Surrogate-model predictions

Compound, Method, Work of separation [J/m²]
TiRu (110) (Pm3̄m) on a Cu₃Al (100) (Pmmn) substrate, surrogate r2SCAN+rVV10, 4.04